Estimates for ideal, clean interfaces

[surrogate r2SCAN+rVV10] Cmcm YGe (010)/Fddd Sc2Se3 (001) (remark: this method failed a lab check: work of separation): work of separation = 1.23 J/m²
[surrogate r2SCAN+rVV10] P42/mnm MoO2 (100)/P21/c Pb2O3 (100) (remark: this method failed a lab check: work of separation): work of separation = 0.41 J/m²